Estimates for ideal, clean interfaces

We ran ML-estimated r2SCAN+rVV10 on Fm-3m TbAs(100) deposited on P-3m1 Ta2C(01-11) and found that its W_sep is 2.11 J/m2.
We ran ML-estimated r2SCAN+rVV10 on C2/m MgV2O6(001) deposited on Cmce KO(110) and found that its W_sep is 1.1 J/m2.
We ran ML-estimated r2SCAN+rVV10 on the La(111)–InTaO4(−111) (wolframite type) interface (remark: this method failed a lab check: a work of adhesion's change between two substrates) and found that its W_sep is 2.91 J/m2.
We ran ML-estimated r2SCAN+rVV10 on P4/nmm CaHBr(001) deposited on Pnma Sb2S3(100) and found that its W_sep is 0.19 J/m2.
We ran ML-estimated r2SCAN+rVV10 on R-3m Ti8C5(0001) on P-3m1 PtTe2(0001) and found that its W_sep is 2.63 J/m2.
When P63/mmc Hf(0001) on R-3m MgCN2(01-12) is calculated with ML-estimated r2SCAN+rVV10 (remark: this method failed a lab check: work of separation), the W_sep is 1.15 J/m2.
When P2_1/c Pd7Se2(10-1) deposited on P4/nmm NdSF(001) is calculated with ML-estimated r2SCAN+rVV10 (remark: this method failed a lab check: work of separation), the W_sep is 1.35 J/m2.
We ran ML-estimated r2SCAN+rVV10 on Pnma YScO3(100) deposited on I4/m Ga2Te5(101) and found that its W_sep is 0.94 J/m2.
When Pnna SnWO4(010) on F-43m AlP(110) is calculated with ML-estimated r2SCAN+rVV10, the W_sep is 0.6 J/m2.
We ran ML-estimated r2SCAN+rVV10 on Fm-3m Pt(100) on P63/mmc NiSb(0001) and found that its W_sep is 4.07 J/m2.
When the Ca(001)–PbO(001) (litharge type) interface is calculated with ML-estimated r2SCAN+rVV10 (remark: this method failed a lab check: a work of adhesion's change between two substrates), the W_sep is 0.46 J/m2.
When Fm-3m PrH2(111) deposited on I4_1/amd HfSiO4(101) is calculated with ML-estimated r2SCAN+rVV10 (remark: this method failed a lab check: work of separation), the W_sep is 1.27 J/m2.
When Fm-3m Co2MnGa(111) deposited on P4/mmm Ba2Nb5O9(001) is calculated with ML-estimated r2SCAN+rVV10, the W_sep is 2.12 J/m2.
We ran ML-estimated r2SCAN+rVV10 on Be(0001) on HfO2(110) (polar orthorhombic hafnia structure) (remark: this method failed a lab check: a work of adhesion's change between two substrates) and found that its W_sep is 1.57 J/m2.
We ran ML-estimated r2SCAN+rVV10 on Cmcm BaZnOS(010) deposited on Fm-3m LiH(100) and found that its W_sep is 0.28 J/m2.
When Cm ScAl3N4(010) [wurtzite (11-20)] deposited on P6_3mc GaN(11-20) is calculated with ML-estimated r2SCAN+rVV10, the W_sep is 4.29 J/m2.
We ran ML-estimated r2SCAN+rVV10 on Pnnm Zr2Se(100) deposited on R-3m PtCoO2(0001) and found that its W_sep is 4.53 J/m2.
We ran ML-estimated r2SCAN+rVV10 on Pm-3m YAg(110) deposited on Fd-3m Ca2Ta2O7(110) (remark: this method failed a lab check: work of separation) and found that its W_sep is 1.39 J/m2.
We ran ML-estimated r2SCAN+rVV10 on the Cu(001)–PbF2(111) (fluorite type) interface (remark: this method failed a lab check: a work of adhesion's change between two substrates) and found that its W_sep is 0.73 J/m2.
We ran ML-estimated r2SCAN+rVV10 on I4/mcm Mo5Si3(101) deposited on R3m MoS2(0001) (remark: this method failed a lab check: work of separation) and found that its W_sep is 1.19 J/m2.
We ran ML-estimated r2SCAN+rVV10 on Fm-3m InTe(100) deposited on I4/mmm In(110) and found that its W_sep is 0.72 J/m2.
We ran ML-estimated r2SCAN+rVV10 on Pm-3m PdCu3(111) deposited on P6_3/mmc Hf2S(0001) and found that its W_sep is 4.18 J/m2.
When Pmmn TaNi3(001) deposited on P6_3/mmc Li3As(10-10) is calculated with ML-estimated r2SCAN+rVV10 (remark: this method failed a lab check: work of separation), the W_sep is 1.73 J/m2.
We ran ML-estimated r2SCAN+rVV10 on P21/c LaTaO4(100) on Pnma LaRhO3(100) and found that its W_sep is 1.44 J/m2.